A fitted model's guesses for real and hypothetical materials (not simulated directly).

Crystal	Symmetry	Case	Method	Remark	Result
interface between TcBa and a-HfO2	-	-	ML-r²SCAN	a learned potential made the glass; this method failed a lab check	effective work function 3.28 eV
film of Nb3Ge on InGaP2(001)	-	-	ML-r²SCAN	-	interface energy -0.10 J/m²
tetragonal NaBO2	I41/amd, tetragonal	-	ML-HSE	-	predicted band gap 6.36 eV
cubic CePtMg intermetallic	F-43m, cubic	-	ML-r²SCAN	-	bulk modulus 75 GPa
orthorhombic V2FrSbO8	Pccm, orthorhombic	-	ML-r²SCAN	-	hole mass 5.6 m_e
YInO3/KNbO3 on KTaO3(001)	-	-	an ML model of a dielectric-dependent hybrid + SOC	this method failed a lab check	electron barrier from the first layer into the second -1.95 eV
tetragonal BaCu2GeO4	I-42m, tetragonal	(001) slab	ML-r²SCAN	-	adsorption energy of OH by r2SCAN 0.57 eV
Ba2ScInSb2S8	Cmc21	at 300 K	ML-r2SCAN+rVV10	-	isotopically pure lattice thermal conductivity 1.08 W/(m K)
cubic Mo18Tc2Cu18Mg2C7	Fd-3m, cubic	-	ML-r²SCAN	-	bulk modulus 230 GPa
KNbO3/YGaxLu1−xO3 (x = 0.25) heterojunction, pseudomorphic on La0.5Y0.5ScO3(001)	-	-	an ML model of a dielectric-dependent hybrid + SOC	this method failed a lab check	hole barrier from the first layer into the second -0.18 eV
interface between InTi and a-Al2O3, with 2 O/nm² at the interface	-	-	ML-r²SCAN	a learned potential made the glass	unrelaxed work of separation 1.77 J/m²
45.1Al2O3-18.9La2O3-29.5SrO-6.6SiO2 glass (mol%)	-	-	ML-HSE	a learned potential made the glass	predicted gap with tail states 5.13 eV
β-Al1.25In0.25Ga0.5O3/β-(AlxGa1−x)2O3 (x = 0.375) heterojunction, pseudomorphic on β-In0.25Ga1.75O3(010)	-	-	an ML model of a dielectric-dependent hybrid + SOC	this method failed a lab check	electron barrier from the first layer into the second -0.01 eV
orthorhombic Dy3S2Cl5	Pnma, orthorhombic	at 300 K	ML-r²SCAN	-	isotopically pure lattice thermal conductivity 0.95 W/(m K)
orthorhombic Sc3B4 (scandium boride)	Immm, orthorhombic	neutral boron vacancy defect, B-rich	ML-r²SCAN	-	defect formation energy 2.51 eV
CoAl(110)/MnP-type NiGe(210) interface	-	-	ML-r2SCAN+rVV10	this method failed a lab check	work of separation 2.77 J/m²
interface between V3Os and a-Al2O3, with 7 O/nm² at the interface	-	-	ML-r²SCAN	a learned potential made the glass; this method failed a lab check	effective work function 4.68 eV
monoclinic CuPdS2 (copper palladium sulfide)	C2/m, monoclinic	-	ML-r²SCAN	-	energy of formation -0.30 eV per atom
tetragonal CdV2SiTe4	I-42m, tetragonal	-	ML-HSEsol	-	static permittivity 12.6
film of ScSe on SiGe(110)	-	-	ML-r2SCAN with HSE06 band edges	this method failed a lab check	electron barrier 0.84 eV
Au(111)/monolayer MoSSe (Se side down)	-	-	ML-r2SCAN+rVV10 with HSE06 band edges	this method failed a lab check	electron barrier 0.92 eV
Al2BiSb	I-42d	Si on Al's site	ML-HSE	further charges may be stable	transition level above valence band (0/-1) 1.23 eV
rhombohedral PdPt2Au intermetallic	R-3m, rhombohedral	-	ML-r²SCAN	-	bulk modulus 217 GPa
orthorhombic K4AsO5H	Cmce, orthorhombic	-	ML-r²SCAN	-	mean electron mass 0.52 electron masses
tetragonal Ni2Rh4GaAu intermetallic	P4/mmm, tetragonal	-	ML-r²SCAN	-	predicted band gap 0.00 eV
tetragonal Rh7SbAs2	I4/mmm, tetragonal	-	ML-r²SCAN	-	plasma frequency 3.83 eV
PbSnO3/LaScO3 heterojunction, pseudomorphic on BaZr0.5Ti0.5O3(001)	-	-	an ML model of a dielectric-dependent hybrid + SOC	this method failed a lab check	electron barrier from the first layer into the second 2.60 eV
GeSi7As6	C2/m	temperature: 300	ML-r2SCAN+rVV10	-	mean lattice thermal conductivity with one isotope of each element at 300 K by the Boltzmann equation in r2SCAN 29.3 W/(m K)
trigonal Si3N4(10-10) covered by FeGa3(101)	-	-	ML-r2SCAN+rVV10 with HSE06 band edges	-	valence offset (film less substrate) 1.67 eV
monoclinic BaSbAs	P21/m, monoclinic	(010) slab	ML-r²SCAN	-	work function 3.18 eV
interface between Cd3Si and a-ZrO2, with 7 O/nm² at the interface	-	-	ML-r²SCAN	a learned potential made the glass; this method failed a lab check	effective work function 4.59 eV
rhombohedral CaTa2N4 (calcium tantalum nitride)	R-3m, rhombohedral	-	ML-r²SCAN	-	energy of formation -1.26 eV per atom